1. KMgPO4 in P4/ncc: ML-r²SCAN predicted band gap 5.37 eV
2. Ti(10-11)–1L InSe interface: ML-r2SCAN+rVV10 work of adhesion W_adh for rigid separation 5.21 J/m^2
3. Ni(111)–1L GaSe interface: ML-r2SCAN+rVV10 with HSE06 band edges (remark: this method failed a lab check) electron Schottky barrier 0.86 eV
4. Ba4Zn4Au19 in I-42m, (110) surface: ML-r²SCAN γ_surf 0.72 J/m^2